Estimates for ideal, clean interfaces

cubic LaMg2(110)/C15 YPt2(110) was studied in ML-predicted r2SCAN+rVV10, where its work of interfacial separation equals 3.2 J/m2.
bcc V(110)/tetragonal TiAl(001) was studied in ML-predicted r2SCAN+rVV10, where its work of interfacial separation equals 4.6 J/m2.
Within ML-predicted r2SCAN+rVV10, I4/mmm In(101) on Ibam SiSe2(100) (remark: this method failed a lab check: work of separation) is found to have a work of interfacial separation of 0.2 J/m2.
Within ML-predicted r2SCAN+rVV10, cubic HfB12(100)/α-CdP2(100) (remark: this method failed a lab check: work of separation) is found to have a work of interfacial separation of 1.78 J/m2.